Machine-learning estimates for materials that may not exist.

With ML-r2SCAN+U, we obtain for the (110) surface of Ba3Pa2Ni4O12 (space group P42/mnm) an ionization potential of 4.32 eV.

With ML-r2SCAN, we obtain for a (010) slab of CH3N5 (space group P212121) an ionization potential of 6.40 eV.

With ML-r2SCAN, we obtain for a (11-20) slab of ordered ZnTe0.5Se0.5 (space group R3m) an ionization potential of 5.55 eV.

With ML-r2SCAN, we obtain for a (001) slab of Cs3SiSe3 (space group C2/m) an ionization potential of 3.08 eV.

Calculations on a (011) slab of AuCaLaTe3 (space group Cmcm) with ML-r2SCAN+rVV10 yield an ionization potential of 5.05 eV.

With ML-r2SCAN+rVV10, we obtain for a (10-10) slab of CaPo (calcium polonide) (space group P63/mmc) an ionization potential of 5.04 eV.

With ML-r2SCAN+rVV10, we obtain for a (110) slab of FrI2F (space group P4/mmm) an ionization potential of 5.32 eV.

With ML-r2SCAN+rVV10, we obtain for a (31-1) slab of BiLaK2S4 (space group P2/m) an ionization potential of 4.81 eV.

Calculations on a (011) slab of Sn2CaF11 (space group Ibam) with ML-r2SCAN yield an ionization potential of 9.60 eV.

Calculations on a (102) slab of Sr2P7Cl (space group P21/m) with ML-r2SCAN yield an ionization potential of 4.68 eV.

Calculations on the (10-10) surface of Al4AsP3 (space group P63mc) with ML-r2SCAN+rVV10 yield an ionization potential of 5.86 eV.

With ML-r2SCAN, we obtain for a (0001) slab of InS (indium(II) sulfide) (space group P63/mmc) an ionization potential of 6.35 eV.

With ML-r2SCAN+rVV10, we obtain for the (041) surface of Lu6In5SbO18 (space group Cm) an ionization potential of 5.21 eV.

With ML-r2SCAN+rVV10, we obtain for a (01-2) slab of SrI2F3 (space group P-1) an ionization potential of 5.97 eV.

With ML-r2SCAN+U, we obtain for a (10-10) slab of CuY3O5 (space group P63/mmc) an ionization potential of 4.87 eV.

Calculations on the (20-1) surface of RbIr5Se8 (space group C2/m) with ML-r2SCAN yield an ionization potential of 3.63 eV.

With ML-r2SCAN+U, we obtain for a (131) slab of Pd3MnO6 (space group Cmmm) an ionization potential of 6.02 eV.

With ML-r2SCAN+rVV10, we obtain for a (0001) slab of RhKSe2 (space group R-3m) an ionization potential of 1.51 eV.

With ML-r2SCAN+rVV10, we obtain for the (100) surface of K2BSO4F3 (space group P-1) an ionization potential of 6.60 eV.

With ML-r2SCAN+rVV10, we obtain for a (001) slab of CoSr3O4 (space group I4/mmm) an ionization potential of 2.89 eV.

Calculations on the (100) surface of NaLiCdSiTe4 (space group I-4) with ML-r2SCAN+rVV10 yield an ionization potential of 5.56 eV.

Calculations on a (10-14) slab of Sn3La6Ba3B6O28 (space group R-3) with ML-r2SCAN yield an ionization potential of 5.38 eV.

Calculations on a (100) slab of In3Ba3N5 (space group C2/c) with ML-r2SCAN yield an ionization potential of 2.52 eV.

Calculations on the (100) surface of SbFeO4 (space group I41md) with ML-r2SCAN+U yield an ionization potential of 7.57 eV.

Calculations on a (11-23) slab of AlAsO3 (aluminium arsenite) (space group R-3) with ML-r2SCAN yield an ionization potential of 6.36 eV.

Calculations on the (111) surface of BeAl2SiN4 (space group I-42m) with ML-r2SCAN yield an ionization potential of 5.27 eV.

Calculations on the (11-2) surface of Eu3AgH12IrOs (space group C2/m) with ML-r2SCAN+rVV10 yield an ionization potential of 2.89 eV.

With ML-r2SCAN, we obtain for a (11-2) slab of Ti2PoO6 (space group P-1) an ionization potential of 7.00 eV.

Calculations on a (10-10) slab of ZnTe (zinc telluride) (space group P3121) with ML-r2SCAN+rVV10 yield an ionization potential of 5.31 eV.

Calculations on a (1110) slab of HfZn4Lu2O4S5 (space group I-4m2) with ML-r2SCAN yield an ionization potential of 5.67 eV.

Calculations on a (110) slab of WBa2NaO4N (space group P4mm) with ML-r2SCAN+rVV10 yield an ionization potential of 4.09 eV.

Calculations on a (110) slab of HgHf2Te3O13 (space group C2/c) with ML-r2SCAN yield an ionization potential of 7.05 eV.